Machine-learning estimates, not calculations

In substituting for Hf immediately neighbouring Se occupying one O site in polar orthorhombic HfO2 was studied in surrogate HSE06, where its binding energy (positive if they attract) (In_Hf(-1) + Se_O(+4) → In_Hf–Se_O(+3)) equals 1.4 eV.

Within estimated HSE06, cadmium replacing a carbon atom next to silicon at a carbon site in 4H-SiC [P63mc] is found to have a stabilization energy of the pair in Cd_C(+2) + Si_C(+1) → Cd_C–Si_C(+3) of 1.05 eV.